| crystal | space group | method | worst-axis resistivity scaling figure of merit ρ0 × λ [×10⁻¹⁶ Ω m²] |
|---|---|---|---|
| LaZrPt2 | P4/mmm | ML-DFT-r2SCAN | 15.2 |